Output of a DFT surrogate for possibly hypothetical materials (not calculations):

Pm-3m TiIr3(100) on P2/c ZnWO4(010) by ML-r2SCAN+rVV10 with HSE06 band edges (remark: this method failed a lab check) => electron Schottky barrier 0.37 eV
PdTe2 (0001) [P-3m1]/GdNbO4 (010) [C2/c] by ML-r2SCAN+rVV10 with HSE06 band edges (remark: this method failed a lab check; 4f levels left out) => electron Schottky barrier 1.72 eV
PtTe (0001) [R-3m]/CdS (10-10) [P63mc] by ML-r2SCAN+rVV10 with HSE06 band edges (remark: this method failed a lab check) => electron Schottky barrier 0.84 eV
RhSi (110) [P213]/KO (010) [Cmce] by ML-r2SCAN+rVV10 with HSE06 band edges (remark: this method failed a lab check) => electron Schottky barrier 2.81 eV
I4/mmm In(101) on Pnma SrH2(001) by ML-r2SCAN+rVV10 with HSE06 band edges (remark: this method failed a lab check) => electron Schottky barrier 1.52 eV
P4/mbm YB4(100) on F-43m ZnTe(110) by ML-r2SCAN+rVV10 with HSE06 band edges (remark: this method failed a lab check) => electron Schottky barrier 1.08 eV
TaO2 (110) [P42/mnm]/CaCO3 (10-14) [R-3c] by ML-r2SCAN+rVV10 with HSE06 band edges (remark: this method failed a lab check) => electron Schottky barrier 2.71 eV
Al (100) [Fm-3m]/NaBiO3 (0001) [R-3] by ML-r2SCAN+rVV10 with HSE06 band edges (remark: this method failed a lab check) => electron Schottky barrier -0.71 eV